Estimates for ideal, clean interfaces

Crystal, Method, Remark, Work of separation [J/m²]
hexagonal MoN(101̄0) with an orthorhombic SrRuO₃(010) overlayer, surrogate r2SCAN+rVV10, -, 3.62
I41md TaP(103) on Fm-3m HfN(100), surrogate r2SCAN+rVV10, -, 2.34
monoclinic Gd₃BiO₃(100) with a fcc Ag(110) overlayer, surrogate r2SCAN+rVV10, this method failed a lab check: work of separation, 1.16
tetragonal Mo₂B(001) with a hexagonal HfB₂(0001) overlayer, surrogate r2SCAN+rVV10, -, 6.01
tetragonal BaSrTi₂O₆(100) [perovskite (110)] with an orthorhombic LaGaO₃(100) overlayer, surrogate r2SCAN+rVV10, -, 2.76
rhombohedral NiS(101̄1) with a rock-salt TbAs(100) overlayer, surrogate r2SCAN+rVV10, -, 1.23
cubic V₃Sb(110) with a cubic Ni₃Ge(100) overlayer, surrogate r2SCAN+rVV10, -, 5.75
β′-NbRu(101) with a hexagonal Mo₂GaC(101̄2) overlayer, surrogate r2SCAN+rVV10, -, 4.45